# A fitted model's guesses for real and hypothetical materials (not first-principles results)

We ran ML-r2SCAN+rVV10 with HSE06 band edges on Al3Sc(111) on ZnF2(110) (rutile structure) and found that its φ_Bn is 1.0 eV. We ran ML-r2SCAN+rVV10 with HSE06 band edges on Zn (0001) on CeO2 (110) and found that its φ_Bn is 0.9 eV. We ran ML-r2SCAN+rVV10 with HSE06 band edges on NiAl(110) on Y2Si2O7(111) (thortveitite structure) and found that its φ_Bn is 2.3 eV. We ran ML-r2SCAN+rVV10 with HSE06 band edges on V (110) on Li3PO4 (110) and found that its φ_Bn is 3.5 eV. We ran ML-r2SCAN+rVV10 with HSE06 band edges on Zn (0001) on BeO (10−10) and found that its φ_Bn is 4.9 eV. When CuAu(101) on HfO2(210) (polar orthorhombic hafnia structure) is calculated with ML-r2SCAN+rVV10 with HSE06 band edges, the φ_Bn is 3.0 eV. We ran ML-r2SCAN+rVV10 with HSE06 band edges on Pb(111) on ZnTiO3(10−14) (ilmenite structure) and found that its φ_Bn is 0.9 eV. When Cu (111) on CdF2 (111) is calculated with ML-r2SCAN+rVV10 with HSE06 band edges, the φ_Bn is 0.6 eV. When CoAl (110) on CaF2 (110) is calculated with ML-r2SCAN+rVV10 with HSE06 band edges, the φ_Bn is 3.8 eV. We ran ML-r2SCAN+rVV10 with HSE06 band edges on TiAl (101) on SrO-terminated SrTiO3 (001) and found that its φ_Bn is 0.0 eV. When La(111) on LaScO3(010) (orthorhombic perovskite structure) is calculated with ML-r2SCAN+rVV10 with HSE06 band edges, the φ_Bn is 1.7 eV. We ran ML-r2SCAN+rVV10 with HSE06 band edges on Fe(110) on CeO2(111) (fluorite structure) and found that its φ_Bn is 0.7 eV.